This document contains no calculations or measurements, only machine-learned estimates of what each named method would give. Some random noise has been added.

The table lists the ML-DFT-HSE06 stepwise interstitial binding energy for a vacancy with one Ge on neighbouring lattice sites in diamond cubic Si (Fd-3m) with an interstitial H atom attached (remark: all defects neutral) as about 2.4 eV.
For a complex of the Fe interstitial and a Re dopant on an Al site (Fe(i)–Re(Al)) in theta-alumina, we find the ML-DFT-HSE06 binding energy (energy released on pairing) for neutral defects to be 2.26 eV.
The ML-DFT-r2SCAN number for the interfacial work of separation (both surfaces relaxed, impurity retained by the one that binds it more strongly) of the Cd(0001)/LiNbO3(11-20) stack with C at 6.1 atoms per nm² between the layers (remark: not checked against measurements) is 0.49 J/m2.
For reference, the ML-DFT-HSE06 binding energy (positive if they attract) (between neutral defects) for Fe(Zn)–Pt(i) in ZnSe is 1.8 eV.
The table lists the ML-DFT-HSE06 binding energy (positive if they attract) (between neutral defects) for the Ti_{Ge}-Sr_{Ge} complex in α-Ge as 2.1 eV.
When an interface between Sc3Si5 (AlB2 type with ordered vacancies) and Si(001) containing an extra Au atom between lattice sites (remark: an idealized interface) is treated with ML-DFT-r2SCAN, the dopant segregation energy (positive if the dopant prefers the semiconductor interior to every interface site) is -1.88 eV.
With exchange and correlation described by ML-DFT-HSE06, the complex binding energy (isolated defects minus complex) for neutral defects for the complex formed by a hafnium-on-silicon substitution and a tin-on-silicon substitution (Hf$_\text{Si}$–Sn$_\text{Si}$) in zinc blende SiGe (alloy in an ordered configuration) is 0.07 eV.
The ML-DFT-HSE06 pair binding energy (positive means attraction) for neutral pair from neutral constituents for the zinc-chromium pair (Zn_Si–Cr_Si) in diamond cubic Si is 0.7 eV.
For La2O3(0001) covered first with S at a coverage of 1/4 ML and then with Nb(110) (remark: this method failed a lab check: a work of adhesion's change between two substrates), the relaxed separation work expected from ML-r2SCAN+rVV10 is about 1.5 J/m2.
Our ML-DFT-HSE06 estimate of the interstitial detachment energy (cost of moving the added interstitial far from the cluster, all species neutral) for a vacancy with one B on neighbouring lattice sites in Si after capturing interstitial B is 6.9 eV.
Checked the ML-DFT-r2SCAN segregation energy (dopant energy at the best interface site minus that inside the semiconductor) for a single Sn atom replacing Si placed at the YPt2-on-Si(001) interface (remark: an idealized interface) and got -0.5 eV.
For the E_bind (energy released on pairing) for neutral pair from neutral constituents of Zn on Si's site next to interstitial Ni in 4H-SiC (P63mc), ML-DFT-HSE06 yields about 3.4 eV.
